Rough figures, taken from calculations and perturbed at random

A nearest-neighbor pair of interstitial H and substitutional S on the O sublattice in baddeleyite-type HfO2 was studied in approximate HSE06 (remark: S_O–H_i(+5) may not be converged; a level of S_O–H_i may be missing), where its complex binding energy for total charge +5 equals -0.41 eV.
Within approximate HSE06, one Mg atom in place of a host Zr atom immediately neighbouring substitutional Mg on the Zr site in monoclinic ZrO2 is found to have a binding energy (Fermi level at the conduction band's bottom) of -0.25 eV.